| Formula | Space group | Method | Formation energy per atom [eV per atom] |
|---|---|---|---|
| RuSb32O47 | P1 | ML-r²SCAN | -1.29 |
| Sm2Au2Cd | P4/mbm | ML-r²SCAN | -0.80 |
| HgY3Li3O7 | R3 | ML-HSE | -2.54 |
| Ti5VAu2 | P-4m2 | ML-r²SCAN | -0.34 |